ML-r²SCAN gives Hf$_4$SbAs$_3$P$_4$ [I4$_1$md] an average speed of sound of 3.14 km/s.
ML-r²SCAN gives Y3Sc2Ga3O12 [I4/mmm] an electron density-of-states effective mass of 0.48 m_e.
ML-r²SCAN gives SrCaPt8B2 [P-3m1] a product of resistivity and mean free path of 17.3 ×10⁻¹⁶ Ω m².
ML-r²SCAN predicts that RhPd$_{12}$Cu$_3$Ti$_2$Th$_2$ [P$\bar{6}$m2] has a C$_{11}$ of 251 GPa.
ML-r2SCAN+U gives SnNiCa$_2$O$_6$ [P2$_1$/m] a g(E$_F$) of 0.116 per eV per atom.
ML-r²SCAN gives SrMgMn$_6$Te$_{24}$Au$_4$ [Pm] an energy of the lowest non-ferromagnetic order relative to the ferromagnetic state of -8 meV per magnetic atom.
ML-r2SCAN+rVV10 shifted to the HSE06 gap gives SbH$_{26}$C$_{26}$N$_7$O$_{14}$ [C2/m] a coefficient of direct absorption for 589 nm light of 0.0 per μm.
ML-r²SCAN gives Zr3Ti2Au [P4/mmm] a Poisson's coefficient ν of 0.349.
ML-r2SCAN+U gives Li2TiO3 [Imm2] (at 300 K) a κ$_L$ at 100 nm grain size of 6.4 W/m·K.
ML-r2SCAN+U+rVV10 gives NiMn$_2$Y$_2$RbAsO$_9$ [P$\bar{1}$] a density of 5.05 g cm⁻³.
ML-r²SCAN gives GaIr$_3$ [I4/mmm] a saturation magnetization of 0.065 T.
ML-r2SCAN and HSE06 gives LiNa$_2$RbF$_4$ [Cmcm] a frequency of the highest polar LO mode of 587 cm⁻¹.
ML-r2SCAN+U gives VB$_2$F$_8$ [C2/c] an electron density-of-states effective mass of 17.0 m_e.
ML-r2SCAN+U gives Ti$_4$Co$_3$SrO$_{12}$ [Im$\bar{3}$] a Young's modulus of elasticity of 300 GPa.
ML-r²SCAN predicts that BaCr2O7 [P21] has an average ħω_LO of 29.4 meV.
ML-r²SCAN predicts that PdNiCa$_3$ [P2$_1$/m] has a longitudinal wave velocity of 4.01 km/s.